compound & method & remark & ideal work of separation [J m⁻²] \\
\hline
P63mc MgTe(10-10) on Fd-3m Ge(111) & ML-r2SCAN+rVV10 & this method failed a lab check & 0.95 \\